Estimated by a model fitted to DFT

## TaRu(110) (P4/mmm) grown on SmRh(111) (Pm3̄m)
surrogate r2SCAN+rVV10 results
separation work: 3.86 J/m2

## V₃Si(100) (Pm3̄n) grown on Er(0001) (P6₃/mmc)
surrogate r2SCAN+rVV10 results
separation work: 3.33 J/m2

## MoP(101̄1) (P6̄m2) grown on TaNi₂(112) (I4/mmm)
surrogate r2SCAN+rVV10 results
separation work: 4.42 J/m2

## InF₃(0001) (R3̄c) grown on SiO₂(101) (P4₁2₁2)
surrogate r2SCAN+rVV10 results
separation work: 1.99 J/m2

## Cu(110) (Fm3̄m) grown on Rb₂CaH₄(001) (I4/mmm)
surrogate r2SCAN+rVV10 results
remark: this method failed a lab check: work of separation
separation work: 0.82 J/m2

## V(110) on a CaF₂(110) (fluorite type) substrate
surrogate r2SCAN+rVV10 results
remark: this method failed a lab check: a work of adhesion's change between two substrates
ideal work of separation (W_sep): 0.7 J/m2

## P21/c MoO2(010) on Pmc21 AlInN2(010) [wurtzite (10-10)]
surrogate r2SCAN+rVV10 results
remark: this method failed a lab check: work of separation
separation work: 1.3 J/m2

## Cu₁₅Si₄(110) (I4̄3d) grown on KI(110) (Fm3̄m)
surrogate r2SCAN+rVV10 results
remark: this method failed a lab check: work of separation
separation work: 0.62 J/m2